| formula | method | remark | electron barrier from the first layer into the second [eV] |
|---|---|---|---|
| Si1−xGex (x = 0.46875)/Si1−xGex (x = 0.03125), pseudomorphic on Ge0.90625Sn0.09375(001) | ML-HSE06 + SOC | this method failed a lab check | -0.3 |
| CdS1−xSex (x = 0.3125)/Al0.1875Ga0.8125As0.125Sb0.875, pseudomorphic on AlAs0.625Sb0.375(001) | ML-HSE06 + SOC | this method failed a lab check | 0.9 |
| Al0.75Ga0.25As0.3125Sb0.6875/Zn0.125Cd0.5625Mg0.3125S0.5Se0.5 on InP(001) | ML-HSE06 + SOC | this method failed a lab check | -0.8 |
| ZnxCd1−xSe (x = 0.1875)/Al0.875Ga0.125As0.75Sb0.25, pseudomorphic on GaSb(001) | ML-HSE06 + SOC | this method failed a lab check | 0.7 |
| GaAs/AlxGa1−xAs (x = 0.1875), pseudomorphic on Si(110) | ML-HSE06 + SOC | this method failed a lab check | 0.0 |
| Si0.75Ge0.25/In0.0625Al0.8125Ga0.125As0.1875P0.8125 on In0.25Ga0.75As(110) | ML-HSE06 + SOC | this method failed a lab check | 0.3 |
| InAs/In0.0625Al0.5625Ga0.375As0.875P0.125 on GaAs(001) | ML-HSE06 + SOC | this method failed a lab check | 0.9 |
| In0.25Ga0.75As0.25Sb0.75/InAs1−xSbx (x = 0.25), pseudomorphic on AlSb(001) | ML-HSE06 + SOC | this method failed a lab check | -0.4 |
| AlxGa1−xAs (x = 0.25)/ZnxMg1−xS (x = 0.125), pseudomorphic on InP(001) | ML-HSE06 + SOC | this method failed a lab check | 0.5 |
| In0.875Ga0.125As/Al0.375Ga0.625As on In0.625Al0.375As(001) | ML-HSE06 + SOC | this method failed a lab check | 0.7 |
| InxGa1−xN (x = 0.0625)/In0.375Al0.1875Ga0.4375N, pseudomorphic on GaN(10−10) | ML-HSE06 + SOC | this method failed a lab check | -0.5 |
| In0.3125Al0.6875As0.4375Sb0.5625/InAs, pseudomorphic on GaSb(001) | ML-HSE06 + SOC | this method failed a lab check | -1.2 |